Values estimated by a neural network for known or invented materials.

With ML-r2SCAN+rVV10, we obtain for the BaF2(111)/Ca(001) interface (remark: this method failed a lab check) an interface separation energy of 0.49 J/m^2. Calculations on the brookite-type TiO2(001)/Pb(111) interface with ML-r2SCAN+rVV10 (remark: this method failed a lab check) yield an interface separation energy of 0.46 J/m^2. With ML-r2SCAN+rVV10, we obtain for the SnO2-terminated BaSnO3(001)/Rh(001) interface (remark: this method failed a lab check) an interface separation energy of 2.20 J/m^2. Calculations on the MgCO3(10−14)/Na(110) interface with ML-r2SCAN+rVV10 (remark: this method failed a lab check) yield an interface separation energy of 0.32 J/m^2. With ML-r2SCAN+rVV10, we obtain for Tl(0001) on V-ended SrVO3(001) (cubic perovskite structure) (remark: this method failed a lab check) an interface separation energy of 0.74 J/m^2. Calculations on the ThO2(111)/In(101) interface with ML-r2SCAN+rVV10 (remark: this method failed a lab check) yield an interface separation energy of 0.57 J/m^2. With ML-r2SCAN+rVV10, we obtain for the Ta2C(0001)/Pt(111) interface (remark: this method failed a lab check) an interface separation energy of 6.13 J/m^2. With ML-r2SCAN+rVV10, we obtain for Cr(110) on MgSiN2(100) (β-NaFeO2 structure) (remark: this method failed a lab check) an interface separation energy of 2.66 J/m^2.